Crystal  Space group  System  Theory  Remark  Result
bilayer TiSiTe  -  -  ML-r2SCAN+rVV10  this method failed a lab check  work of adhesion 0.459 J m-2
C24H40Sr2O4  P-1  -  ML-r2SCAN+rVV10  -  hole eff. mass 10.1 mₑ
MgZr3Ni8  Pm  (10-1) surface  ML-r²SCAN  -  WF 3.85 eV
Pt2HfO6  No. 31  O_i center, under the most favorable growth conditions for the defect  ML-r2SCAN with HSE06 band edges  further charges may be stable  formation energy with the Fermi level at midgap 3.05 eV
a-Si-Ir-B-Ta (37 at.% Ir, 10 at.% B and 10 at.% Ta, balance Si)  -  -  ML-r²SCAN  a learned potential made the glass; the modulus is about 15% above a fully relaxed glass's  elastic modulus (E) 163 GPa
Ba2Ag4O3  Cmmm  (010) surface  ML-r²SCAN  -  WF 3.56 eV
crystalline RuW on top of SiO2  -  -  ML-r²SCAN  a learned potential made the glass; this method failed a lab check  Φm,eff 4.39 eV
I4/mmm TiAl3 (112)/Fm-3m NaBr (100) contact  -  -  ML-r2SCAN+rVV10 with HSE06 band edges  this method failed a lab check  n-SBH 1.67 eV
Tm2Mg11Zn2Fe3Sb9Ru6  Imm2  -  ML-r2SCAN+rVV10  -  enthalpy of formation -0.38 eV atom⁻¹
CsMgGaF6  No. 74  (001) face  ML-r²SCAN  -  surface energy γ 0.55 J m-2
junction between In0.75Ga0.25Sb and In0.75Al0.25P grown on GaAs(001)  -  -  ML-HSE06 + SOC  this method failed a lab check  conduction band discontinuity ΔEc (positive if higher in In0.75Al0.25P) 0.50 eV
DyMn4Si2  No. 136  -  ML-r²SCAN  -  B0 86 GPa
CsBe4(BO3)3  Pnma  -  ML-r²SCAN  -  hole eff. mass 7.7 mₑ
germanium monosulfide  No. 63  -  ML-HSE06, on the structure from rev-vdW-DF2  -  electronic contribution to the relative permittivity at the HSE06 level 14.8
In2Ta4Tb5  No. 187  -  ML-r2SCAN+rVV10  -  enthalpy of formation -0.10 eV atom⁻¹
Sn2Ge2SeS3  Pcca  -  ML-r²SCAN  -  enthalpy of formation -0.36 eV atom⁻¹
Rb3CdSn2Br9  No. 46  (110) face  ML-r2SCAN+rVV10  -  surface energy γ 0.19 J m-2
Y2Hf5Ag6Se2O14  No. 139  -  ML-r²SCAN  -  total (electronic + ionic) dielectric constant 22.9
BeSiAsP  No. 9  Ga_Be center  ML-HSE06  further charges may be stable  charge-state transition level (0/-) referenced to the VBM 2.00 eV
Ca6HfO8  No. 225  -  ML-r²SCAN  -  orientation-averaged linear expansion coefficient α(300 K) 10.9 ppm/K
Sr2ThSb2  P-3m1  -  ML-r2SCAN+rVV10  -  enthalpy of formation -0.99 eV atom⁻¹
Cu2Ru2W3O12  P213  -  ML-r2SCAN+U  -  shear modulus μ 43.9 GPa
Na4SrZn2Ge2N6  P-1  (010) surface  ML-r²SCAN  -  surface energy γ 0.78 J m-2
NbZn2Ni  No. 59  (001) face  ML-RPBE  -  adsorption energy of atomic chlorine at the GGA-RPBE level -1.22 eV